Calculated results with some random noise added

{"formula": "3C-silicon carbide", "case": "Vac_C-mediated N_C diffusion, singly positive", "xc": "approximate r²SCAN", "migration barrier (in all three dimensions) [eV]": 3.7}
{"formula": "monoclinic hafnium oxide", "case": "Si diffusing interstitially, net charge +4", "xc": "approximate r²SCAN", "migration barrier (within the (1 0 0) plane) [eV]": 2.02}
{"formula": "rhombohedral yttrium oxyfluoride", "case": "Ru diffusing interstitially, doubly positive", "xc": "approximate r²SCAN", "remark": "r2SCAN's barrier changed by +0.42 eV from the smaller supercell to the larger, so it may not be converged in the cell's size; In r2SCAN the search met a form with two or more host atoms on other elements' sites, 3.0 eV under the path's top; If the spin changes on the way, to 2 unpaired electrons, the barrier in r2SCAN could be as low as 4.18 eV; If the spin changes on the way, to 2 unpaired electrons, the barrier in HSE06 could be as low as 4.18 eV", "migration barrier (within the (0 0 1) plane) [eV]": 5.34}
{"formula": "bixbyite scandium oxide", "case": "In diffusing interstitially, singly positive", "xc": "approximate r²SCAN", "migration barrier (in all three dimensions) [eV]": 1.46}
{"formula": "germanium", "case": "Mn diffusing interstitially, doubly positive, unpaired electrons: 5", "xc": "approximate r²SCAN", "migration barrier (in all three dimensions) [eV]": 0.36}
{"formula": "gallium nitride", "case": "Vac_Ga-mediated Ti_Ga diffusion, doubly negative", "xc": "approximate HSE", "migration barrier (within the (0 0 1) plane) [eV]": 2.78}
{"formula": "diamond-cubic carbon", "case": "Hf diffusing interstitially, singly positive, unpaired electrons: 1", "xc": "approximate r²SCAN", "remark": "In r2SCAN a form with the displaced host atom further from the guest, or the host further rearranged, lies up to 1.2 eV below the lowest compact form", "migration barrier (in all three dimensions) [eV]": 2.39}
{"formula": "anatase titanium dioxide", "case": "Ar diffusing interstitially, net charge 0", "xc": "approximate HSE", "migration barrier (in all three dimensions) [eV]": 0.34}
{"formula": "zinc telluride", "case": "Vac_Zn-mediated In_Zn diffusion, singly negative", "xc": "approximate HSE", "migration barrier (in all three dimensions) [eV]": 1.33}
{"formula": "aluminum arsenide", "case": "Sn diffusing interstitially, doubly positive", "xc": "approximate r²SCAN", "migration barrier (in all three dimensions) [eV]": 1.28}
{"formula": "LiTaO3", "sg": "R3c", "case": "Na migration by the interstitial mechanism, rhombohedral, charge +1", "xc": "approximate HSE", "migration barrier (in all three dimensions) [eV]": 2.23}
{"formula": "Si2N2O", "sg": "Cmc21", "case": "Zn migration by the interstitial mechanism, orthorhombic, charge +2", "xc": "approximate r²SCAN", "migration barrier (along [0 0 1]) [eV]": 0.74}
{"formula": "cadmium telluride", "case": "Ru diffusing interstitially, doubly positive, unpaired electrons: 4", "xc": "approximate r²SCAN", "remark": "The search reached its limit of time before it had tried every likely hop, so a lower path is likelier than usual", "migration barrier (in all three dimensions) [eV]": 0.49}
{"formula": "aluminum nitride", "case": "Vac_Al-mediated Be_Al diffusion, net charge -4", "xc": "approximate r²SCAN", "remark": "The guest and the vacancy have formal charges of one sign, so they may repel, and be kept together only by the definition", "migration barrier (within the (0 0 1) plane) [eV]": 1.89}
{"formula": "nickel", "case": "Vac_Ni-mediated Sn_Ni diffusion", "xc": "approximate r²SCAN", "migration barrier (in all three dimensions) [eV]": 1.04}
{"formula": "fluorite-type nickel disilicide", "case": "Vac_Si-mediated B_Si diffusion", "xc": "approximate r²SCAN", "migration barrier (in all three dimensions) [eV]": 2.15}
{"formula": "bixbyite yttrium oxide", "case": "Vac_O-mediated N_O diffusion, singly negative", "xc": "approximate r²SCAN", "remark": "At the highest saddle the closed shell isn't the lowest electronic state", "migration barrier (in all three dimensions) [eV]": 2.84}
{"formula": "zinc selenide", "case": "Vac_Zn-mediated Sn_Zn diffusion, net charge 0", "xc": "approximate HSE", "migration barrier (in all three dimensions) [eV]": 1.35}
{"formula": "silicon", "case": "F diffusing interstitially, singly negative", "xc": "approximate HSE", "migration barrier (in all three dimensions) [eV]": 0.78}
{"formula": "garnet YAG", "case": "P diffusing interstitially, singly negative", "xc": "approximate r²SCAN", "remark": "In r2SCAN a form with the displaced host atom further from the guest, or the host further rearranged, lies up to 0.3 eV below the lowest compact form", "migration barrier (in all three dimensions) [eV]": 0.83}
{"formula": "BAs", "sg": "F-43m", "case": "Be migration by the interstitial mechanism, zinc-blende, charge +2", "xc": "approximate r²SCAN", "migration barrier (in all three dimensions) [eV]": 1.31}
{"formula": "θ-alumina", "case": "Br diffusing interstitially, singly positive", "xc": "approximate r²SCAN", "migration barrier (along [0 1 0]) [eV]": 0.38}
{"formula": "magnesium oxide", "case": "Zr diffusing interstitially, net charge +4", "xc": "approximate r²SCAN", "remark": "1 of the search's elastic bands or relaxations gave no result, which could hide a lower path; r2SCAN's barrier changed by -0.43 eV from the smaller supercell to the larger, so it may not be converged in the cell's size", "migration barrier (in all three dimensions) [eV]": 4.06}
{"formula": "bulk 2H-tungsten disulfide", "case": "Ti diffusing interstitially, doubly positive, unpaired electrons: 2", "xc": "approximate r²SCAN", "remark": "r2SCAN's barrier changed by -0.15 eV from the smaller supercell to the larger, so it may not be converged in the cell's size", "migration barrier (within the (0 0 1) plane) [eV]": 0.99}